Q: What does ML-DFT (r2SCAN) give for Y2NiIn2Sn4 in Cmmm?
A: The ħω_p is 4.47 eV.

Q: What does ML-r²SCAN+D4 give for the (0001) surface of PdCl$_{2}$ (palladium(II) chloride) in P6$_{3}$/mmc?
A: The valence band maximum below the vacuum level is 6.62 eV.

Task: estimate the ML-DFT (r2SCAN) result for CaAlGeH in P6$_{3}$mc.
Answer: electron effective mass m* 0.32 m0

Task: estimate the ML-DFT (r2SCAN) result for the lanthanum aluminum germanide La$_{4}$AlGe in F-43m.
Answer: ħω_p 1.80 eV

Q: What does ML-DFT (r2SCAN) give for the yttrium gallium oxide Y$_{4}$Ga$_{2}$O in I4/mmm (remark: without LO-TO splitting)?
A: The highest Γ-point phonon frequency is 400 cm-1.

Task: estimate the ML-DFT (r2SCAN) result for the (0001) surface of Ta4BSnC2 in P-6m2.
Answer: r²SCAN adsorption energy of H -1.32 eV

Q: What does ML-DFT (r2SCAN) give for CoMn3N4 in I-42m?
A: The ħω_p is 2.59 eV.

Q: What does ML-HSE06 + spin-orbit coupling give for Si/Si0.78125Ge0.21875 on Si0.625Ge0.375(001) (remark: this method failed a lab check)?
A: The hole barrier from Si into Si$_{0.78125}$Ge$_{0.21875}$ is -0.10 eV.

Q: What does ML-r²SCAN+rVV10 give for PtGe$_{7}$As$_{8}$S$_{32}$ in C2?
A: The bulk modulus B is 18.5 GPa.

Q: What does ML-DD-RSH-CAM give for S on Bi's site in BiRuS in P21/c (remark: further charges may be stable)?
A: The E(0/+1) - E$_{VBM}$ is 0.64 eV.

Task: estimate the ML-hybrid DFT (HSE06) result for C$_{8}$H$_{7}$RhP in P2$_{1}$.
Answer: predicted VBM–CBM gap 2.61 eV

Q: What does an ML model of a learned potential give for a-S-As-Ge-Si (23 at.% As, 8 at.% Ge and 6 at.% Si, balance S)?
A: The mass density is 2.55 g/cm³.